Estimated by a model fitted to DFT

estimated r²SCAN+rVV10 run on film of SrMnO3(100) on KLaO2(10-14) finished: work of separation = 2.48 J/m²